A fitted model's guesses for known or invented materials (not calculations).

ML-r²SCAN+rVV10 predicts that the Pb<sub>2</sub>Na<sub>2</sub>K<sub>2</sub>SeBr<sub>2</sub>F<sub>10</sub>(01-1) surface (space group P-1, No. 2) has a valence band maximum below the vacuum level of 6.23 eV.

ML-r2SCAN predicts that the VTiTbN<sub>4</sub>(001) surface (space group P-1, No. 2) (remark: 4f levels left out) has a valence band maximum below the vacuum level of 5.31 eV.

ML-r2SCAN predicts that the ZrO<sub>5</sub>C<sub>2</sub>(110) surface (space group C2/c, No. 15) has a valence band maximum below the vacuum level of 7.66 eV.

ML-r2SCAN gives the AuRb<sub>3</sub>S(041) surface (space group Cmcm, No. 63) a valence band maximum below the vacuum level of 2.92 eV.

ML-r2SCAN gives the GaMgSiN<sub>3</sub>(010) surface (space group P-1, No. 2) a valence band maximum below the vacuum level of 5.18 eV.

ML-r2SCAN predicts that the MgRbFrH<sub>4</sub>(111) surface (space group C2/m, No. 12) has a valence band maximum below the vacuum level of 3.99 eV.

ML-r²SCAN+rVV10 predicts that the ScOF(001) surface (space group P4<sub>2</sub>/m, No. 84) has a valence band maximum below the vacuum level of 7.85 eV.

ML-r2SCAN gives the (010) surface of Mg4TeSe2S (space group Cm) a valence band maximum below the vacuum level of 6.10 eV.

ML-r2SCAN predicts that the Zr<sub>3</sub>N<sub>4</sub>(0001) surface (space group R-3m, No. 166) has a valence band maximum below the vacuum level of 6.09 eV.

ML-r2SCAN gives the langbeinite-type Mo<sub>3</sub>Mg<sub>2</sub>Tl<sub>2</sub>O<sub>12</sub>(110) surface a valence band maximum below the vacuum level of 6.91 eV.

ML-r2SCAN predicts that the RaS(10-10) surface (space group P6<sub>3</sub>/mmc, No. 194) has a valence band maximum below the vacuum level of 3.96 eV.

ML-r2SCAN gives the Rb<sub>4</sub>As<sub>4</sub>Ge<sub>19</sub>(110) surface (space group P-43n, No. 218) a valence band maximum below the vacuum level of 3.88 eV.

ML-r²SCAN+rVV10 predicts that the La<sub>2</sub>O<sub>7</sub>C<sub>2</sub>(100) surface (space group P4<sub>2</sub>/m, No. 84) has a valence band maximum below the vacuum level of 6.61 eV.

ML-r2SCAN gives the VScCa<sub>2</sub>O<sub>6</sub>(100) surface (space group Cmc2<sub>1</sub>, No. 36) a valence band maximum below the vacuum level of 5.92 eV.

ML-r²SCAN+rVV10 gives the InSiGeAs(010) surface (space group Pmn2<sub>1</sub>, No. 31) a valence band maximum below the vacuum level of 4.65 eV.

ML-r2SCAN predicts that the RbTiO<sub>4</sub>B(101) surface (space group Pnma, No. 62) has a valence band maximum below the vacuum level of 5.41 eV.